Surrogate-model predictions

* α-Al2O3 (R-3c), C_Al–Li_Al: ML-estimated DFT-HSE06 (remark: shallow levels aren't counted) E_c − ε(-5/-7) 0.2 eV
* Ge-I, Li_i–Li_i: surrogate DFT-HSE06 (remark: shallow levels aren't counted) E_c − ε(+2/0) 0.12 eV
* HfO2 (Pca21), Fe_Hf–Lu_Hf: ML-predicted DFT-HSE06 (remark: shallow levels aren't counted) donor ionization energy (+1/0) 5.45 eV
* zinc-blende AlAs (F-43m), Ag on Al's site next to Sc on Al's site: ML-DFT-HSE06 (remark: shallow levels aren't counted) donor ionization energy (+1/0) 1.98 eV
* wurtzite ZnO, C_Zn–I_O: ML-predicted DFT-HSE06 (remark: shallow levels aren't counted) E_c − ε(+3/+1) 1.03 eV
* α-quartz GeO2 (P3121), Sr_Ge–Fe_i: surrogate DFT-HSE06 (remark: shallow levels aren't counted) donor ionization energy (+1/0) 3.74 eV
* monoclinic Ga2O3, Na_Ga–Li_i: surrogate DFT-HSE06 (remark: shallow levels aren't counted) E_c − ε(+2/+1) 3.86 eV
* α-quartz SiO2, C_i–F_i: ML-estimated DFT-HSE06 (remark: shallow levels aren't counted) E_c − ε(-1/-3) 1.2 eV
* wurtzite GaN (P63mc), Sc_Ga–Fe_i: ML-predicted DFT-HSE06 (remark: shallow levels aren't counted) E_c − ε(+3/+2) 3.05 eV
* beta-Si3N4 (P63/m), Sr_Si–v_Si: ML-predicted DFT-HSE06 (remark: shallow levels aren't counted) E_c − ε(-4/-5) 1.82 eV
* cuprite Cu2O, Ge_Cu–Na_i: ML-DFT-HSE06 (remark: shallow levels aren't counted) E_c − ε(+2/+1) 1.1 eV
* cubic yttrium(III) oxide (Ia-3), lanthanum-for-yttrium substitution neighboring a manganese-for-yttrium substitution: ML-predicted DFT-HSE06 (remark: shallow levels aren't counted) E_c − ε(0/-1) 3.16 eV
* monoclinic ZrO2 (P21/c), La on Zr's site next to Na on Zr's site: ML-DFT-HSE06 (remark: shallow levels aren't counted) E_c − ε(-2/-4) 3.14 eV
* zinc-blende InP (F-43m), Li on In's site next to interstitial F: estimated DFT-HSE06 (remark: shallow levels aren't counted) E_c − ε(0/-1) 1.09 eV